Machine-learning estimates, not calculations

Pm-3m VIr3(110) on R-3m SrSn2As2(0001); surrogate r2SCAN+rVV10; interface separation energy 2.48 J m⁻²
FeCo(110) with a Sr(0001) overlayer; surrogate r2SCAN+rVV10; interface separation energy 2.32 J m⁻²
NbAs(001) with a PdCoO2(0001) overlayer; surrogate r2SCAN+rVV10; interface separation energy 5.4 J m⁻²
TiO2(101) [P42/mnm] with a ZrTe2(0001) overlayer; surrogate r2SCAN+rVV10 (remark: this method failed a lab check: work of separation); interface separation energy 0.28 J m⁻²
Ti3AlC(100) with a Mo3Ge(110) overlayer; surrogate r2SCAN+rVV10; interface separation energy 4.24 J m⁻²
P4/mmm NbIr(101) on P63mc MoN(10-10); surrogate r2SCAN+rVV10; interface separation energy 4.03 J m⁻²
Ta(110) with an Os(10-11) overlayer; surrogate r2SCAN+rVV10; interface separation energy 6.84 J m⁻²
TiSi2(010) (C49 type) covered by Ir(001); surrogate r2SCAN+rVV10 (remark: this method has passed no lab check, and failed one on pairs that react); work of interfacial separation per unit area 5.18 J m⁻²
Zn3Mo2O9(101) with a PdGa(100) overlayer; surrogate r2SCAN+rVV10 (remark: this method failed a lab check: work of separation); interface separation energy 0.64 J m⁻²
R-3c CaCO3(10-14) on Fm-3m Mg2Sn(111); surrogate r2SCAN+rVV10; interface separation energy 0.93 J m⁻²
C2/m TaAs2(10-1) on P63/mmc Ti3AlC2(0001); surrogate r2SCAN+rVV10; interface separation energy 3.37 J m⁻²
hexagonal CuAlO2(11-20) with a Pt(111) overlayer; surrogate r2SCAN+rVV10 (remark: this method failed a lab check: work of separation); interface separation energy 1.69 J m⁻²